formula & symmetry & functional & predicted onset energy in excess of the band gap E_g [eV] \\
\hline
C16H13BrN2Se & P-1, triclinic & ML-r2SCAN+rVV10 shifted to the HSE06 gap & 0.062 \\